N6Nb3O24Ti [P1, No. 1] | ML-r2SCAN+U | bulk modulus 25.7 GPa
Rb3GdAs2S8 [C2/c] | ML-r2SCAN+rVV10 | bulk modulus 20.7 GPa
Al2La6Lu3P8Pd4 [I-4, No. 82] | ML-DFT-r2SCAN | bulk modulus 90 GPa
YZrGe2 [Pbcm] | ML-r2SCAN+rVV10 | bulk modulus 108 GPa